Surrogate-model predictions

* Pnma IrGe(011) on R-3m KPrO2(10-14): estimated r²SCAN+rVV10 (remark: this method failed a lab check: work of separation) ideal work of separation (W$_{sep}$) 1.1 J/m2
* cubic NiMnSb(111) on top of rhombohedral Sr$_{3}$P$_{2}$O$_{8}$(0001): estimated r²SCAN+rVV10 (remark: this method failed a lab check: work of separation) ideal work of separation (W$_{sep}$) 0.8 J/m2
* Fm-3m ZrC(100) on Fm-3m TaC(100): estimated r²SCAN+rVV10 ideal work of separation (W$_{sep}$) 1.4 J/m2
* orthorhombic SrCaGe(101) on top of tetragonal potassium tetrafluoroaluminate (102): estimated r²SCAN+rVV10 ideal work of separation (W$_{sep}$) 0.7 J/m2
* tantalum nitride (11$\bar{2}$0) (P$\bar{6}$m2) on top of silica(101) (P4$_{1}$2$_{1}$2): estimated r²SCAN+rVV10 (remark: this method failed a lab check: work of separation) ideal work of separation (W$_{sep}$) 2.7 J/m2
* cubic ytterbium(100) on top of fcc cobalt(100): estimated r²SCAN+rVV10 ideal work of separation (W$_{sep}$) 2.4 J/m2
* Pm-3m HfIr3(100) on P-3m1 Sc2C(0001): estimated r²SCAN+rVV10 ideal work of separation (W$_{sep}$) 5.2 J/m2
* tetragonal Nb$_{4}$N$_{5}$(100) on top of orthorhombic AlO$_{2}$H(100): estimated r²SCAN+rVV10 (remark: this method failed a lab check: work of separation) ideal work of separation (W$_{sep}$) 1.1 J/m2
* orthorhombic platinum silicide (100) on top of orthorhombic Li$_{2}$PdO$_{2}$(011): estimated r²SCAN+rVV10 (remark: this method failed a lab check: work of separation) ideal work of separation (W$_{sep}$) 1.6 J/m2
* orthorhombic zirconium pentatelluride (021) on top of cubic ScPt(110): estimated r²SCAN+rVV10 ideal work of separation (W$_{sep}$) 1.6 J/m2
* Pmmn Cu3Al(100) on Immm Li2PdO2(011): estimated r²SCAN+rVV10 (remark: this method failed a lab check: work of separation) ideal work of separation (W$_{sep}$) 1.1 J/m2
* bcc sodium(100) on top of monoclinic CuNbO$_{3}$(110): estimated r²SCAN+rVV10 (remark: this method failed a lab check: work of separation) ideal work of separation (W$_{sep}$) 1.2 J/m2
* NaTl-type LiGa(110) on top of cubic LaMg$_{2}$(110): estimated r²SCAN+rVV10 ideal work of separation (W$_{sep}$) 1.6 J/m2
* Fm-3m Ag(110) on Pm-3m LaZn(110): estimated r²SCAN+rVV10 ideal work of separation (W$_{sep}$) 2.1 J/m2
* cubic zinc sulfide (110) on top of cubic ScPdSb(100): estimated r²SCAN+rVV10 ideal work of separation (W$_{sep}$) 0.8 J/m2
* cadmium(0001) in contact with titanium dioxide (110) (rutile type): estimated r²SCAN+rVV10 (remark: this method failed a lab check: a work of adhesion's change between two substrates) separation work 0.8 J/m2
* Pm-3m CuAu3(110) on I-42d CuInS2(103): estimated r²SCAN+rVV10 (remark: this method failed a lab check: work of separation) ideal work of separation (W$_{sep}$) 1.6 J/m2
* tetragonal zirconia(101) on top of orthorhombic Rb$_{2}$PtS$_{2}$(011): estimated r²SCAN+rVV10 ideal work of separation (W$_{sep}$) 0.6 J/m2
* R-3m Sr2NBr(0001) on P-3m1 CaCd2As2(0001): estimated r²SCAN+rVV10 ideal work of separation (W$_{sep}$) 0.3 J/m2
* tetragonal Ta$_{2}$Se(001) on top of bcc potassium(110): estimated r²SCAN+rVV10 ideal work of separation (W$_{sep}$) 0.7 J/m2
* tetragonal tellurium dioxide (101) on top of hexagonal beryllium oxide (11$\bar{2}$0): estimated r²SCAN+rVV10 ideal work of separation (W$_{sep}$) 0.8 J/m2
* orthorhombic dimolybdenum carbide (010) on top of rhombohedral MgPdF$_{6}$(01$\bar{1}$2): estimated r²SCAN+rVV10 (remark: this method failed a lab check: work of separation) ideal work of separation (W$_{sep}$) 4.7 J/m2
* calcium(001) in contact with bixbyite-type scandium oxide (110): estimated r²SCAN+rVV10 (remark: this method failed a lab check: a work of adhesion's change between two substrates) separation work 1.2 J/m2
* Fd-3m Ca2Ta2O7(100) on P63mc CdSe(11-20): estimated r²SCAN+rVV10 ideal work of separation (W$_{sep}$) 0.7 J/m2
* tetragonal V$_{3}$B$_{2}$(100) on top of hexagonal tungsten carbide (11$\bar{2}$0): estimated r²SCAN+rVV10 ideal work of separation (W$_{sep}$) 5 J/m2
* loellingite iron diarsenide (101) on top of cubic sodium chloride (100): estimated r²SCAN+rVV10 ideal work of separation (W$_{sep}$) 0.3 J/m2
* P-6m2 NbN(10-10) on Fm-3m SrSe(100): estimated r²SCAN+rVV10 (remark: this method failed a lab check: work of separation) ideal work of separation (W$_{sep}$) 0.7 J/m2
* trigonal Zr$_{5}$Te$_{6}$(10$\bar{1}$0) on top of tetragonal tetrapalladium sulfide (110): estimated r²SCAN+rVV10 ideal work of separation (W$_{sep}$) 2.7 J/m2
* cubic lithium iodide (100) on top of trigonal tellurium(10$\bar{1}$0): estimated r²SCAN+rVV10 ideal work of separation (W$_{sep}$) 0.2 J/m2
* tetragonal barium molybdate (101) on top of cubic lanthanum aluminate (110): estimated r²SCAN+rVV10 ideal work of separation (W$_{sep}$) 1 J/m2
* Fd-3m Ge(100) on R-3m CdCl2(0001): estimated r²SCAN+rVV10 ideal work of separation (W$_{sep}$) 0.2 J/m2
* hexagonal nickel antimonide (10$\bar{1}$1) on top of tetragonal dimolybdenum boride (001): estimated r²SCAN+rVV10 ideal work of separation (W$_{sep}$) 3.6 J/m2